# Properties predicted by machine learning for materials that may not exist (not simulated directly)

Within ML-r2SCAN+rVV10, F4 Ga1 Sb1 (P2$_{1}$/c, #14) is found to have a bulk modulus of 18.0 GPa.

Within ML-r2SCAN+rVV10 with HSE06 band edges, Cu3Au(111) on Al-ended LiAlO2(101) (γ-LiAlO2 structure) is found to have an electron barrier of 3.36 eV.

Al1 Pd9 Pu1 Sb2 Sn1 (R3m, #160) was studied in ML-r²SCAN, where its formation energy equals -0.58 eV/atom.

Within an ML model of the study of adsorption in HSE06 (starting from r2SCAN+rVV10's structures), the (010) surface of Mg2 N3 Sb1 (Cmc2$_{1}$, #36) is found to have an adsorption energy of S by HSE06 of -0.41 eV.

Within ML-r2SCAN with HSE06 band edges, a Zn atom occupying a Li lattice site in Li2 Mg1 Si1 (P$\bar{4}$3m, #215) (at the chemical potential limit most favorable to the defect) (remark: further charges may be stable) is found to have a formation energy with Fermi level in mid gap of 0.67 eV.

Cu2 Pd1 Te2 (P2/c, #13) was studied in ML-r2SCAN+rVV10, where its shear modulus equals 20.4 GPa.

Sr diffusing interstitially in Ba1 O4 Sr1 Zr1 (I4mm, #107) (ion charge: 2, path: the easiest) was studied in ML-HSE06 on a learned potential's paths, where its migration barrier equals 0.71 eV.

The (001) surface of Hf1 P1 Y1 (Pnma, #62) was studied in ML-r²SCAN, where its surface energy equals 1.50 J/m2.

RuPdSi2 (P21) was studied in ML-r²SCAN, where its bulk modulus equals 204 GPa.

Within ML-r2SCAN with hybrid band edges, a-HfTiO$_{4}$ deposited on GaP (remark: a learned potential made the glass; this method failed a lab check) is found to have an electron barrier of 0.54 eV.

I4/mcm Ta2Si(211) on Fm-3m GdSb(100) was studied in ML-r2SCAN+rVV10 (remark: this method failed a lab check), where its work of separation equals 2.06 J/m².

Within ML-r²SCAN, Cs1 In1 Zn1 (Cmcm, #63) is found to have an estimated band gap of 0.00 eV.

Within ML-r2SCAN+rVV10 with HSE06 band edges, the W(110)/ZrSe$_{2}$ monolayer junction (remark: this method failed a lab check) is found to have an electron barrier of 0.37 eV.

Na1 O1 S1 V1 (P4/nmm, #129) was studied in ML-r²SCAN, where its electronic permittivity equals 6.34.

The (1-10) surface of GdHoTeSeO (P-1) (from the bulk band edges) was studied in ML-HSE (remark: 4f levels left out), where its ionization potential equals 5.42 eV.

Cs6Te2O (Immm) was studied in ML-r2SCAN+rVV10, where its hole mass equals 4.4 m_e.

The (130) surface of O1 Ru3 Si1 (Cmmm, #65) was studied in ML-r²SCAN, where its surface energy equals 1.68 J/m2.

Ba1 Hf1 Mg6 Si3 (F$\bar{4}$3m, #216) was studied in ML-HSE, where its estimated band gap equals 0.00 eV.

Within ML-r2SCAN+rVV10 with HSE06 band edges, Co(0001)/zircon-type ZrSiO$_{4}$(101) is found to have an electron barrier of 2.98 eV.

The (118) surface of Ag1 Ba1 Sn2 Zn1 (I$\bar{4}$m2, #119) was studied in ML-r²SCAN, where its surface energy equals 0.65 J/m2.

Ag1 Te3 Ti1 Tl1 (Cmcm, #63) was studied in ML-HSE, where its estimated band gap equals 0.11 eV.

Within ML-r2SCAN+rVV10, monoclinic NbAs$_{2}$(20$\bar{1}$) on InSe(0001) [P6$_{3}$/mmc] (remark: this method failed a lab check) is found to have a work of separation of 0.32 J/m².

Nb on Ti's site in TiSnO3 (P21/m) (in the growth that favours it most) was studied in ML-r2SCAN+rVV10 with HSE06 band edges (remark: further charges may be stable), where its formation energy with Fermi level in mid gap equals 0.91 eV.

Within ML-r2SCAN+rVV10, As2 Ba2 Bi3 Mg4 O18 Ti1 (Pmm2, #25) is found to have a shear modulus of 66 GPa.